Neither calculated nor measured, every value below is a machine-learned model's estimate of what the named method would find. Some random noise has been added.

With the ML-estimated HSE06 functional, the binding energy (neutral pair relative to its separate neutral parts, positive if bound) for a pair of adjacent defects in Ge comprising a substitutional Ag atom and the Cu_i defect works out to 1.26 eV.
System: one Ru atom in an interstitial position held at the vacancy-centred Mg3V cluster in silicon; functional: ML-estimated HSE06; interstitial binding energy (relative to the existing neutral cluster and a distant neutral interstitial, positive if bound): about 2.1 eV.
The ML-estimated HSE06 prediction for the neutral complex binding energy of a complex of C on a host lattice site and La at a site normally held by Ge at nearest-neighbour separation in Ge is 1.70 eV.
The value we adopt for the ML-estimated HSE06 neutral-pair binding energy (positive when the pair is more stable than its separate neutral parts) of a defect pair in SiGe, ordered as zinc blende (the real alloy is random) with a single In atom replacing Ge next to La at a site normally held by Si is 0.5 eV.
Within the ML-estimated HSE06 approximation, the total binding energy (fully separated minus clustered, neutral charge states throughout) for a vacancy with two Bi and two Sn on neighbouring lattice sites in silicon takes the value 4.7 eV.
In this work, the binding energy (drop in energy from two distant neutral defects to one neutral pair) for the nearest-neighbour pair of H occupying one Ge site and the vanadium-on-Ge substitution in SiGe, ordered as zinc blende (the real alloy is random) at the ML-estimated HSE06 level is 2.2 eV.
With the ML-estimated HSE06 functional, the defect-defect binding energy for N at an interstitial site and an extra Mn atom between lattice sites on neighbouring sites in Ge (remark: all defects neutral) works out to about 2.0 eV.
